Estimates for ideal, clean interfaces

compound	method	remark	work of separation [J/m²]
film of NiTe2(0001) [P-3m1] on Na(111) [Im-3m]	ML-estimated r2SCAN+rVV10	-	1.05
P6322 Ni3N(10-11) on Pm-3m HfRu(110)	ML-estimated r2SCAN+rVV10	-	4.44
interface between Al(111) and ZrSiO4(101)	ML-estimated r2SCAN+rVV10	this method failed a lab check: a work of adhesion's change between two substrates	1.15
film of Xe(100) [Fm-3m] on ZnSe2(110) [Pa-3]	ML-estimated r2SCAN+rVV10	-	0.19